ML estimates for real and hypothetical materials.

With ML-r2SCAN, we obtain for rhombohedral Zn2GeN (R-3m, No. 166) an energy of formation of 0.07 eV/atom.
Calculations on a-Ni–W–Si–N (42 at.% Ni, 30 at.% W, 10 at.% Si and 18 at.% N) with ML-r2SCAN (remark: a learned potential made the glass) yield a density of 11.93 g/cm³.
With ML-r2SCAN, we obtain for amorphous silicon strontium aluminum oxide (Sr/(Si+Sr+Al) = 0.17, Al/(Si+Sr+Al) = 0.12) (remark: a learned potential made the glass) a static dielectric constant of 5.91.
With ML-HSE06, we obtain for rhombohedral ordered Sr0.375Ca0.625Se (R-3m, No. 166) an electronic permittivity of 4.85.
Calculations on the (113) surface of monoclinic Hf4TiMn3Ga4Ni (Cm, No. 8) with ML-r2SCAN yield a surface energy of 1.94 J/m2.
Calculations on the (001) surface of orthorhombic SrY2Se4 (Pnma, No. 62) with an ML model of the study of adsorption in HSE06+D4 (starting from r2SCAN's structures) yield an adsorption energy of S by HSE06+D4 of 0.01 eV.
With ML-r2SCAN with HSE06 band edges, we obtain for Mn on Sr's site in Ba2SrO3 (Immm) (in the growth that favours it most) (remark: further charges may be stable) a formation energy with Fermi level in mid gap of 0.66 eV.
Calculations on Ca2Fe2RhSO10 (P-6) with ML-r2SCAN+U yield a shear modulus of 48.6 GPa.
With an ML model of a dielectric-dependent hybrid+SOC, we obtain for NaNbO3/CaSnO3 on AgTaO3(001) (remark: this method failed a lab check) a hole barrier from the first layer into the second of 0.71 eV.
Calculations on a F-for-O substitution in monoclinic NiSeO3 (C2/m, No. 12) with ML-DD-RSH-CAM (remark: further charges may be stable) yield a transition level above valence band (0/-1) of 3.91 eV.
With ML-HSE06, we obtain for monoclinic NaNiCoO4 (C2/m, No. 12) a predicted band gap of 2.58 eV.
Calculations on FrPaBr6 (R-3m) with ML-r2SCAN+rVV10 yield a hole mass of 1.79 m_e.
With ML-HSE06, we obtain for the (110) surface of tetragonal RbSnI3 (P4/mbm, No. 127) (from the bulk band edges) an ionization energy of 4.55 eV.
With ML-r2SCAN, we obtain for the (332) surface of Bi5Au3 (I4/mcm) a surface energy of 0.38 J/m2.
Calculations on ZrPdPt2 (P4/mmm) with ML-r2SCAN yield a bulk modulus of 224 GPa.
With ML-r2SCAN+rVV10 with HSE06 band edges, we obtain for F-43m TiNiSn(110) on R-3m RbErO2(0001) (remark: 4f levels left out) a valence offset (film less substrate) of 0.09 eV.
With ML-r2SCAN+rVV10, we obtain for trigonal Ta2ZrTe4S2 (P3m1, No. 156) a plasma frequency of 1.74 eV.
Calculations on Ti5Sn3 on GaN(000-1) with ML-r2SCAN with HSE06 band edges (remark: this method failed a lab check) yield an electron barrier of 0.84 eV.
With ML-r2SCAN+D3, we obtain for amorphous Si6Ge11Te83 (remark: a learned potential made the glass) a predicted gap without tail states of 0.96 eV.
With ML-r2SCAN, we obtain for monoclinic NaCdAlF6·H2O (C2/c, No. 15) a hole mass of 13.1 m_e.
Calculations on V_Ca migration in cubic Ca2NiMoO6 (Fm-3m, No. 225) (ion charge: 2, path: the easiest) with ML-HSE06 on a learned potential's paths yield a migration barrier of 2.09 eV.
Calculations on triclinic Ba4In2PdAu2O9 (P-1, No. 2) with ML-HSE06 yield a predicted band gap of 2.62 eV.
Calculations on the In0.6875Ga0.3125As0.75P0.25/Al0.25In0.75P heterojunction on GaAs(110) with ML-HSE06+SOC (remark: this method failed a lab check) yield a hole barrier from the first layer into the second of 0.62 eV.
With ML-HSE06, we obtain for orthorhombic ordered Si0.25Sn0.75MoO5 (Pccm, No. 49) a predicted band gap of 4.35 eV.
With ML-r2SCAN+rVV10, we obtain for the (100) surface of orthorhombic Y3As2S (Immm, No. 71) a work function of 2.94 eV.
With an ML model of a dielectric-dependent hybrid+SOC, we obtain for the β-Ga1.25Al0.75O3/β-Ga0.5Al1.5O3 heterojunction on β-In0.25Ga1.75O3(−201) (remark: this method failed a lab check) a hole barrier from the first layer into the second of 0.25 eV.
With ML-r2SCAN, we obtain for a dilute Zn solute in hexagonal Zr (P6/mmm, No. 191) a heat of solution from its element of -0.12 eV.
With ML-r2SCAN+rVV10, we obtain for P42/mnm CoGa3(100) on Pnma Sb2S3(100) (remark: this method failed a lab check) a work of separation of 1.03 J/m².
With ML-r2SCAN, we obtain for a crystalline Hf3WC4 electrode on amorphous HfSiO4 (remark: a learned potential made the glass; this method failed a lab check) an effective work function of 4.24 eV.
With ML-r2SCAN, we obtain for Nb15CrO40F (C2) a hole mass of 6.0 m_e.
With ML-r2SCAN, we obtain for a-Si–As–Se (7 at.% Si, 16 at.% As and 77 at.% Se) (remark: a learned potential made the glass) a static dielectric constant of 8.6.
With ML-r2SCAN, we obtain for orthorhombic CaNi2Ag (Pmma, No. 51) a predicted band gap of 0.00 eV.